# Surrogate-model predictions for possibly hypothetical materials (not simulated directly)

[ML-r²SCAN, quasi-harmonic to first order] Fe6Co13Si16Rh5 [P3m1, #156]: average linear CTE at 300 K (r2SCAN) = 9 ppm/K
[ML-r²SCAN, quasi-harmonic to first order] Y2Au3Ga5 [C2/m, #12]: average linear CTE at 300 K (r2SCAN) = 15 ppm/K
[ML-r²SCAN, quasi-harmonic to first order] Na5Ca4(SbO4)4F [I-4]: average linear CTE at 300 K (r2SCAN) = 16 ppm/K
[ML-r²SCAN, quasi-harmonic to first order] Zr6ScGa2 [P-62m]: average linear CTE at 300 K (r2SCAN) = 9 ppm/K
[ML-r²SCAN, quasi-harmonic to first order] Mg6Sc2In4Se15 [P1, #1]: average linear CTE at 300 K (r2SCAN) = 7 ppm/K
[ML-r²SCAN+rVV10] bismuth monoselenide (BiSe) [P-3m1, #164]: mean linear CTE at 300 K = 15 ppm/K
[ML-r2SCAN meta-GGA] boron phosphide (BP) [F-43m, #216]: mean linear CTE at 300 K = 3 ppm/K
[ML-r²SCAN, quasi-harmonic to first order] SrPd6P2 [Pa-3, #205]: average linear CTE at 300 K (r2SCAN) = 13 ppm/K
[ML-r²SCAN+rVV10, quasi-harmonic to first order] CaNi3Ag2 [P6/mmm, #191]: average linear CTE at 300 K (r2SCAN) = 14 ppm/K
[ML-r²SCAN, quasi-harmonic to first order] HoNb7O12 [Pm]: average linear CTE at 300 K (r2SCAN) = 5 ppm/K
[ML-r²SCAN, quasi-harmonic to first order] Zr2TaB6 [P6/mmm, #191]: average linear CTE at 300 K (r2SCAN) = 6 ppm/K
[ML-r2SCAN meta-GGA] ZrGa8C7 [R-3m]: mean linear CTE at 300 K = 7 ppm/K
[ML-r2SCAN meta-GGA] CaTa2NbB6 [Cm]: mean linear CTE at 300 K = 6 ppm/K
[ML-r²SCAN, quasi-harmonic to first order] Gd8CP6 [Fm-3m, #225]: average linear CTE at 300 K (r2SCAN) = 9 ppm/K
[ML-r²SCAN, quasi-harmonic to first order] CaIn2Sn2 [Cmcm, #63]: average linear CTE at 300 K (r2SCAN) = 22 ppm/K
[ML-r2SCAN meta-GGA] HfTiN [Cmmm, #65]: mean linear CTE at 300 K = 6 ppm/K